Surrogate-model predictions

ML-r²SCAN+rVV10 gives I41/amd YSi2(001) on Pm-3m NbRh3(111) an interface separation energy of 4 J m-2. ML-r²SCAN+rVV10 predicts that a film of TiRu(100) on Hf2Si(211) has an interface separation energy of 5.2 J m-2. ML-r²SCAN+rVV10 gives a film of ScPt3(110) on V3B2(201) an interface separation energy of 5 J m-2. ML-r²SCAN+rVV10 predicts that a film of Cr2AlC(0001) on Ba3W2O9(01-12) (remark: this method failed a lab check: work of separation) has an interface separation energy of 1.2 J m-2. ML-r²SCAN+rVV10 predicts that Pmmn RuB2(100) on R-3m RbLuSe2(10-11) (remark: this method failed a lab check: work of separation) has an interface separation energy of 0.7 J m-2. ML-r²SCAN+rVV10 gives a film of TbAs(100) on BaPd(010) an interface separation energy of 1 J m-2. ML-r²SCAN+rVV10 gives P63/mmc Tl(10-11) on P-6m2 NbN(10-10) an interface separation energy of 1 J m-2. ML-r²SCAN+rVV10 predicts that a film of YPt3(100) on NbB(111) has an interface separation energy of 4.8 J m-2.